Q: What does ML-DFT (r2SCAN) give for CaPt2ZnSi in P4/nmm?
A: The resistivity times mean free path along best axis is 12.2 ×10⁻¹⁶ Ω m².